## Pb$_{3}$Sc/SiO$_{2}$ stack
ML-r2SCAN results
remark: a learned potential made the glass
unrelaxed work of separation: 0.17 J/m2

## crystalline TaWN2 on amorphous HfO2 with 7 O/nm² between them
ML-r2SCAN results
remark: a learned potential made the glass
unrelaxed work of separation: 4.32 J/m2

## BiSc/HfO$_{2}$ stack
ML-r2SCAN results
remark: a learned potential made the glass
unrelaxed work of separation: 1.99 J/m2

## crystalline V3PbN4/a-ZrO2 stack
ML-r2SCAN results
remark: a learned potential made the glass
unrelaxed work of separation: 1.51 J/m2

## crystalline VWN$_{2}$/ZrO$_{2}$ stack, with 2 O/nm² at the interface
ML-r2SCAN results
remark: a learned potential made the glass
unrelaxed work of separation: 3.22 J/m2

## crystalline Ta$_{3}$WN$_{4}$/HfSiO$_{4}$ stack
ML-r2SCAN results
remark: a learned potential made the glass
unrelaxed work of separation: 0.72 J/m2

## MoTa/Al$_{2}$O$_{3}$ stack, with 7 O/nm² at the interface
ML-r2SCAN results
remark: a learned potential made the glass
unrelaxed work of separation: 2.02 J/m2

## Zn$_{3}$Si/HfO$_{2}$ stack
ML-r2SCAN results
remark: a learned potential made the glass
unrelaxed work of separation: 1.21 J/m2

## SnV/ZrO$_{2}$ stack
ML-r2SCAN results
remark: a learned potential made the glass
unrelaxed work of separation: 0.82 J/m2

## Rh$_{3}$Si/HfSiO$_{4}$ stack
ML-r2SCAN results
remark: a learned potential made the glass
unrelaxed work of separation: 0.86 J/m2

## Ta3Zr on amorphous ZrO2
ML-r2SCAN results
remark: a learned potential made the glass
unrelaxed work of separation: 3.82 J/m2

## Mg3La on amorphous SiO2
ML-r2SCAN results
remark: a learned potential made the glass
unrelaxed work of separation: 1.71 J/m2

## Be$_{3}$Os/ZrO$_{2}$ stack
ML-r2SCAN results
remark: a learned potential made the glass
unrelaxed work of separation: 3.65 J/m2

## crystalline Nb$_{3}$ZrN$_{4}$/HfO$_{2}$ stack, with 7 O/nm² at the interface
ML-r2SCAN results
remark: a learned potential made the glass
unrelaxed work of separation: 4.29 J/m2

## crystalline Ta$_{3}$NbN$_{4}$/HfSiO$_{4}$ stack
ML-r2SCAN results
remark: a learned potential made the glass
unrelaxed work of separation: 0.70 J/m2

## Ti$_{3}$Pt/ZrO$_{2}$ stack, with 4.5 O/nm² at the interface
ML-r2SCAN results
remark: a learned potential made the glass
unrelaxed work of separation: 4.18 J/m2

## W$_{3}$Al/SiO$_{2}$ stack
ML-r2SCAN results
remark: a learned potential made the glass
unrelaxed work of separation: 1.24 J/m2

## Mg$_{3}$Al/Al$_{2}$O$_{3}$ stack
ML-r2SCAN results
remark: a learned potential made the glass
unrelaxed work of separation: 1.63 J/m2

## largely disordered PtY/ZrO$_{2}$ stack
ML-r2SCAN results
remark: a learned potential made the glass
unrelaxed work of separation: 4.14 J/m2

## CoIn/HfSiO$_{4}$ stack, with 2 O/nm² at the interface
ML-r2SCAN results
remark: a learned potential made the glass
unrelaxed work of separation: 0.82 J/m2

## BeNi/Al$_{2}$O$_{3}$ stack
ML-r2SCAN results
remark: a learned potential made the glass
unrelaxed work of separation: 2.27 J/m2

## GaAl/ZrO$_{2}$ stack
ML-r2SCAN results
remark: a learned potential made the glass
unrelaxed work of separation: 1.76 J/m2

## crystalline HfAu/Al$_{2}$O$_{3}$ stack
ML-r2SCAN results
remark: a learned potential made the glass
unrelaxed work of separation: 3.11 J/m2

## largely disordered Mg$_{3}$Ba/ZrO$_{2}$ stack, with 2 O/nm² at the interface
ML-r2SCAN results
remark: a learned potential made the glass
unrelaxed work of separation: 2.99 J/m2

## Nb$_{3}$Ru/Al$_{2}$O$_{3}$ stack
ML-r2SCAN results
remark: a learned potential made the glass
unrelaxed work of separation: 2.71 J/m2

## crystalline W$_{3}$Ti/Al$_{2}$O$_{3}$ stack
ML-r2SCAN results
remark: a learned potential made the glass
unrelaxed work of separation: 3.02 J/m2

## Ti$_{3}$Zr/HfO$_{2}$ stack, with 4.5 O/nm² at the interface
ML-r2SCAN results
remark: a learned potential made the glass
unrelaxed work of separation: 3.79 J/m2

## largely disordered Mg/Al$_{2}$O$_{3}$ stack
ML-r2SCAN results
remark: a learned potential made the glass
unrelaxed work of separation: 1.93 J/m2

## largely disordered Tl$_{3}$Mg/Al$_{2}$O$_{3}$ stack
ML-r2SCAN results
remark: a learned potential made the glass
unrelaxed work of separation: 0.91 J/m2

## Mo$_{3}$W/ZrO$_{2}$ stack, with 4.5 O/nm² at the interface
ML-r2SCAN results
remark: a learned potential made the glass
unrelaxed work of separation: 3.25 J/m2

## crystalline Mo$_{3}$TiN$_{4}$/Al$_{2}$O$_{3}$ stack, with 4.5 O/nm² at the interface
ML-r2SCAN results
remark: a learned potential made the glass
unrelaxed work of separation: 3.23 J/m2

## crystalline Ta3V on amorphous HfO2 with 2 O/nm² between them
ML-r2SCAN results
remark: a learned potential made the glass
unrelaxed work of separation: 3.32 J/m2